Compound  Space group  Method  States at Fermi level [per eV per atom]
MgPd2Si2  No. 69  ML-r²SCAN  0.35